Estimates, from a fitted model

For each compound: ML-estimated elastic constant C11 [GPa]; ML-estimated characteristic Debye temperature [K]
Fe0.2Rh0.8: 345, 430
Te0.9Ta0.1: 56, 146
Zn3C2(SiO4)3: 153, 481
Cs2NaBiI6 (#225): 25.3, 113
Si0.15Ge2.85Mo5: 395, 486
PbMg0.83Nb0.17O3: 205, 379
AlBrO3: 129, 356
Al0.47Sc0.53N: 330, 791
Ce0.8Y0.2 (R-3m): 32.1, 142
Rb2Cs4Bi3Cl15: 25.4, 142
Lu10Mn0.63Al3.37: 101, 216
Fe0.68Mn0.32: 187, 445
Hg0.8Mn0.2: 62, 106
FGdSe: 149, 291
IrB12: 454, 890
EuMn4Al24: 159, 471
Ta0.08Al0.836Ga0.044Ni3.04: 237, 460
Ti0.94Zr0.06: 157, 377
YbGe3: 131, 292
EuTaS4: 98, 230
NiPdF6: 72, 350
EuPb0.94Nb0.06O3: 179, 296
Hf0.8Ti0.2N0.95: 564, 472
LaSi6: 144, 456